Approximate values: calculated results with some random noise added.

With exchange and correlation described by approximate HSE06, the binding energy (positive = bound) for p-type limit, E_F = E_v for a vacancy on the Si sublattice next to an Al atom occupying a Si lattice site in 3C-SiC (F-43m) (remark: Al_Si–v_Si(+1) can rearrange into a lower defect; Al_Si–v_Si can rearrange into a lower defect; Al_Si(0) may not be converged; v_Si(+1) can rearrange into a lower defect; v_Si can rearrange into a lower defect) is 0.3 eV.
The value we adopt for the approximate HSE06 metastable (+/2+) charge transition level below the CBM of an Y atom occupying a Zr lattice site next to a Cl atom occupying an O lattice site in monoclinic ZrO2 (remark: the host may rearrange around Cl_O–Y_Zr(+2)) is about 4.6 eV.
Method: approximate r2SCAN+rVV10 with HSE06 band edges; property: valence band offset E_v(Bi2Te3) − E_v(Au2O3); structure: R-3m Bi2Te3(0001) on Fdd2 Au2O3(010); value: about 0.7 eV.
The entry for YOF (0001) [R-3m] deposited on HfS2 (0001) [P-3m1] records the approximate r2SCAN+rVV10 with HSE06 band edges conduction band offset E_c(YOF) − E_c(HfS2) as about 4.0 eV.
Modelling Cl on S's site next to P on S's site in 2H-MoS2 (P63/mmc) with approximate r2SCAN, one finds that the ΔE relative to the closest pair (lowest found, q = 0, d = 4.77 Å) is about 0.12 eV.
With the approximate r2SCAN functional, the 3D migration barrier for Sn_i migration in cuprite Cu2O (doubly positive) works out to 0.12 eV.
The approximate HSE06 functional places the metastable acceptor ionization energy (−/0) for N on C's site next to O on C's site in 4H-SiC (P63mc) at about 3.3 eV.
Estimated diffusion activation energy Q for migration of the Cu_Co–V_Co pair in hcp Co (approximate r2SCAN): about 2.9 eV.
Modelling Cu Σ3(111) with O_Cu at the tight GB site (7× cell) with approximate HSE06 (Ansatz, on a learned potential's structure, coarse mesh), one finds that the average segregation energy per defect is about -0.01 eV.
